Learned estimates of DFT results for real and hypothetical materials.

## Pu(OH)$_2$F (No. 11)
ML-r2SCAN shifted to the HSE06 gap results
ν$_d$: 33.5

## Rb$_2$AsPBr$_{12}$ (No. 15)
ML-r2SCAN+rVV10 shifted to the HSE06 gap results
ν$_d$: 6.9

## ZnW2O5 (Imm2)
ML-r2SCAN+U shifted to the HSE06 gap results
ν$_d$: 10.0

## Li2TiGeO5 (P4/nmm)
ML-r2SCAN shifted to the HSE06 gap results
ν$_d$: 39.5

## La$_{24}$ZrTi$_{11}$O$_{60}$ (No. 6)
ML-r2SCAN shifted to the HSE06 gap results
ν$_d$: 33.0

## K6Rb2Y4Sc3InO16 (I-4)
ML-r2SCAN shifted to the HSE06 gap results
ν$_d$: 38.1

## Hf7O11N2 (P1)
ML-r2SCAN+rVV10 shifted to the HSE06 gap results
ν$_d$: 35.3

## KBeH3 (P21/c)
ML-r2SCAN shifted to the HSE06 gap results
ν$_d$: 32.7

## K3Cu(CP)4 (R3c)
ML-r2SCAN shifted to the HSE06 gap results
ν$_d$: 13.3

## CdTiSnSe$_4$Br$_2$ (No. 156)
ML-r2SCAN+rVV10 shifted to the HSE06 gap results
ν$_d$: 7.3

## C$_{13}$H$_9$BrF$_2$O$_2$ (No. 4)
ML-r2SCAN+rVV10 shifted to the HSE06 gap results
ν$_d$: 19.6

## LaBi3O4Br4 (Amm2)
ML-r2SCAN shifted to the HSE06 gap + spin-orbit coupling results
ν$_d$: 12.9

## Ra2YFeCu2O7 (Cmc21)
ML-r2SCAN+U shifted to the HSE06 gap results
ν$_d$: 9.0

## Ag$_2$(SO$_3$)$_2$(SO$_4$) (No. 36)
ML-r2SCAN+rVV10 shifted to the HSE06 gap results
ν$_d$: 51.9

## Na$_5$Mg$_2$Ge$_3$F$_{21}$ (No. 12)
ML-r2SCAN shifted to the HSE06 gap results
ν$_d$: 109

## Rb$_6$BaBr$_8$ (No. 148)
ML-r2SCAN+rVV10 shifted to the HSE06 gap results
ν$_d$: 37.6

## Tl$_2$Ti(IO$_3$)$_6$ (No. 148)
ML-r2SCAN shifted to the HSE06 gap results
ν$_d$: 18.5

## NaGdBr$_4$ (No. 2)
ML-r2SCAN+rVV10 shifted to the HSE06 gap results
ν$_d$: 35.3

## RbCoGaF$_6$ (No. 163)
ML-r2SCAN+U shifted to the HSE06 gap results
ν$_d$: 86

## Y$_3$NbO$_6$ (No. 36)
ML-r2SCAN+U shifted to the HSE06 gap results
ν$_d$: 11.0

## SrZr(AsO$_4$)$_2$ (No. 12)
ML-r2SCAN shifted to the HSE06 gap results
ν$_d$: 47.2

## K2SnSe4 (P21/c)
ML-r2SCAN+rVV10 shifted to the HSE06 gap results
ν$_d$: 7.1

## C$_{12}$H$_{23}$NO$_4$ (No. 9)
ML-r2SCAN+rVV10 shifted to the HSE06 gap results
ν$_d$: 71

## Fr$_3$GeMo$_3$PdBr$_3$O$_{21}$ (No. 12)
ML-r2SCAN shifted to the HSE06 gap results
ν$_d$: 26.9